# ML estimates for real and hypothetical materials (not calculations)

Formula & Symmetry & Theory & Transverse speed of sound [km/s] \\
\hline
RhIrCuGe & No. 216 & ML-DFT (r2SCAN) & 2.5 \\
Ce$_3$Mg$_7$ZnNi$_3$ & No. 1 & ML-DFT (r2SCAN) & 2.2 \\
TiRh$_4$In & No. 46 & ML-DFT (r2SCAN) & 2.7 \\
La4C2Cl5 & Immm & ML-r²SCAN+rVV10 & 2.2 \\
LiSrSn & No. 187 & ML-DFT (r2SCAN) & 2.4 \\
K$_2$H$_4$TeO$_6$ & No. 15 & ML-r²SCAN+rVV10 & 2.2 \\
Sc$_{10}$U$_3$CdRu$_2$Pt$_2$ & No. 216 & ML-DFT (r2SCAN) & 2.1 \\
ZnAg$_8$In$_2$ & No. 12 & ML-DFT (r2SCAN) & 1.5 \\